Estimates for ideal, clean interfaces

ML-estimated r²SCAN+rVV10 predicts that tetragonal W5Si3 (110)/orthorhombic ScGe (001) has a separation work of 3.02 J/m^2. ML-estimated r²SCAN+rVV10 predicts that I4/mmm TiH2(112) on Pnma Ni2Si(001) has a separation work of 2.95 J/m^2. ML-estimated r²SCAN+rVV10 predicts that cubic Rh (111)/rhombohedral RbTbS2 (10-14) (remark: this method failed a lab check: work of separation) has a separation work of 1.59 J/m^2. ML-estimated r²SCAN+rVV10 gives monoclinic Ni3Sn4 (100)/rhombohedral LiRhO2 (0001) (remark: this method failed a lab check: work of separation) a separation work of 1.47 J/m^2. ML-estimated r²SCAN+rVV10 gives Pnma SnSe(100) on P-3m1 BaMg2Bi2(10-11) a separation work of 0.51 J/m^2. ML-estimated r²SCAN+rVV10 predicts that R-3m Y2C(0001) on P63/mmc Tl(0001) has a separation work of 1.96 J/m^2. ML-estimated r²SCAN+rVV10 gives F-43m CuBr(110) on I-4 ZnIn2Se4(100) a separation work of 0.21 J/m^2. ML-estimated r²SCAN+rVV10 gives tetragonal V8N (100)/hexagonal Zr3Al3C5 (0001) a separation work of 3.56 J/m^2. ML-estimated r²SCAN+rVV10 predicts that trigonal Ta2N (10-10)/cubic YH2 (110) has a separation work of 2.62 J/m^2. ML-estimated r²SCAN+rVV10 gives cubic Co2MnGe (110)/cubic PtIn2 (111) a separation work of 2.16 J/m^2. ML-estimated r²SCAN+rVV10 gives orthorhombic InGaN2 (100) [wurtzite (11-20)]/tetragonal BaCu2O2 (001) a separation work of 2.31 J/m^2. ML-estimated r²SCAN+rVV10 gives tetragonal CdGeAs2 (100)/tetragonal GeO2 (110) a separation work of 0.75 J/m^2. ML-estimated r²SCAN+rVV10 predicts that tetragonal CoPt (100)/W (111) (Pm-3n) has a separation work of 5.74 J/m^2. ML-estimated r²SCAN+rVV10 gives P6/mmm SrAg5(0001) on Cmcm NiB(111) a separation work of 2.31 J/m^2. ML-estimated r²SCAN+rVV10 gives orthorhombic TaB (111)/orthorhombic BaAu2P4 (111) (remark: this method failed a lab check: work of separation) a separation work of 2.12 J/m^2. ML-estimated r²SCAN+rVV10 predicts that orthorhombic FeAl6 (001)/cubic Nb3Ge (111) has a separation work of 3.64 J/m^2.